Rough figures, taken from calculations and perturbed at random.

In the case of B migration by the interstitial mechanism in SiGe (F-43m, ordered zinc-blende, charge +1), the 3D migration barrier from approximate r2SCAN is 0.46 eV.
Going by approximate HSE06, the 3D migration barrier for Ta migration by the interstitial mechanism in SiGe (F-43m, ordered zinc-blende, charge 0, unpaired electrons: 1) (remark: If the spin changes on the way, to 3 unpaired electrons, the barrier in r2SCAN could be as low as 2.05 eV; If the spin changes on the way, to 3 unpaired electrons, the barrier in HSE06 could be as low as 2.01 eV) should be 2.1 eV.
Applied to interstitial gallium (Ga_i) diffusion in garnet Y3Al5O12 (#230, q=+3), approximate r2SCAN gives the 3D migration barrier as about 0.79 eV.
In the case of interstitial nitrogen (N_i) diffusion in fluorite-type CaF2 (#225, q=-1, unpaired electrons: 2), the 3D migration barrier from approximate HSE06 is about 0.8 eV.
For a system consisting of interstitial silver (Ag_i) diffusion in ordered crystalline InGaZnO4 (#10, q=+2, unpaired electrons: 1) (remark: In r2SCAN a form with the displaced host atom further from the guest, or the host further rearranged, lies up to 0.2 eV below the lowest compact form), the approximate HSE06 migration barrier along [0 1 0] is about 0.74 eV.
In the case of the oxygen–vacancy pair moving on the silicon sublattice in 3C-SiC (#216, q=0, unpaired electrons: 2) (remark: The search reached its limit of time before it had tried every likely hop, so a lower path is likelier than usual; In r2SCAN the search met a form with two or more host atoms on other elements' sites, 4.7 eV under the path's top; The r2SCAN search in 128 sites also met a path whose top is at only about 6.1 eV; If the spin changes on the way, to 0 unpaired electrons, the barrier in r2SCAN could be as low as 4.90 eV, or lower if opposite spins part; If the spin changes on the way, to 0 unpaired electrons, the barrier in HSE06 could be as low as 5.23 eV, or lower if opposite spins part; In r2SCAN, in the smaller cell, this record's own spin lies at only 5.03 eV at the highest saddle of the path with 0 unpaired electrons), the 3D migration barrier from approximate HSE06 is about 6.41 eV.
Evaluating the 3D migration barrier for interstitial zirconium (Zr_i) diffusion in diamond-cubic C (#227, q=0) (remark: r2SCAN's barrier changed by +0.37 eV from the smaller supercell to the larger, so it may not be converged in the cell's size) with approximate r2SCAN gives about 3.3 eV.
System: interstitial nitrogen (N_i) diffusion in hexagonal La2O3 (#164, q=-3); functional: approximate HSE06; migration energy barrier Em parallel to the (0 0 1) plane: about 0.9 eV.
What does approximate r2SCAN give for the 3D migration barrier of the chlorine–vacancy pair moving on the oxygen sublattice in rhombohedral LaAlO3 (#167, q=+3) (remark: The guest and the vacancy have formal charges of one sign, so they may repel, and be kept together only by the definition)? 0.72 eV.
We consider C migration by the interstitial mechanism in BAs (F-43m, zinc-blende, charge 0, unpaired electrons: 2) (remark: If the spin changes on the way, to 0 unpaired electrons, the barrier in r2SCAN could be as low as 0.84 eV; If the spin changes on the way, to 0 unpaired electrons, the barrier in HSE06 could be as low as 0.78 eV), for which the approximate HSE06 3D migration barrier is 1.3 eV.
According to approximate HSE06, the migration barrier along [1 -1 0] for N migration by the interstitial mechanism in HfZrO4 (Pc, ordered ferroelectric, charge +3) equals about 1.35 eV.
The 3D migration barrier obtained with approximate r2SCAN for Mg migration by the interstitial mechanism in AlAs (F-43m, zinc-blende, charge +2) is 1.6 eV.
